Task: estimate the ML-r2SCAN+rVV10 with HSE06 band edges result for 1L-BiOI contacted by Zn(0001) (remark: this method failed a lab check).
Answer: ΦBn -0.33 eV

Task: estimate the ML-r2SCAN+rVV10 with HSE06 band edges result for 1L-ZrS2 contacted by TiS2 (remark: this method failed a lab check).
Answer: ΦBn 0.86 eV

Q: What does ML-r2SCAN+rVV10 with HSE06 band edges give for 1L-MoSi2N4 contacted by TiSe2 (remark: this method failed a lab check)?
A: The ΦBn is 1.79 eV.

Q: What does ML-r2SCAN+rVV10 with HSE06 band edges give for monolayer SnS on AuIn2(111) (remark: this method failed a lab check)?
A: The ΦBn is 0.83 eV.

Task: estimate the ML-r2SCAN+rVV10 with HSE06 band edges result for 1L-SnSe contacted by Re(0001) (remark: this method failed a lab check).
Answer: ΦBn 0.73 eV

Task: estimate the ML-r2SCAN+rVV10 with HSE06 band edges result for monolayer α-In2Se3 (octahedral In down) on ZrN(100) (remark: this method failed a lab check).
Answer: ΦBn -0.46 eV

Q: What does ML-r2SCAN+rVV10 with HSE06 band edges give for 1L-ZrS2 contacted by Cd(10-10) (remark: this method failed a lab check)?
A: The ΦBn is 0.29 eV.

Q: What does ML-r2SCAN+rVV10 with HSE06 band edges give for 1L-SnS2 contacted by NbN(100) (remark: this method failed a lab check)?
A: The ΦBn is 0.23 eV.

Q: What does ML-r2SCAN+rVV10 with HSE06 band edges give for monolayer PdSe2 on VN(100) (remark: this method failed a lab check)?
A: The ΦBn is 0.55 eV.

Q: What does ML-r2SCAN+rVV10 with HSE06 band edges give for 1L-SnO contacted by PdBi2 (remark: this method failed a lab check)?
A: The ΦBn is 1.54 eV.

Q: What does ML-r2SCAN+rVV10 with HSE06 band edges give for 1L-HfSe2 contacted by Mg(10-10) (remark: this method failed a lab check)?
A: The ΦBn is 0.16 eV.

Q: What does ML-r2SCAN+rVV10 with HSE06 band edges give for 1L-PtTe2 contacted by ZrSiTe (remark: this method failed a lab check)?
A: The ΦBn is 0.95 eV.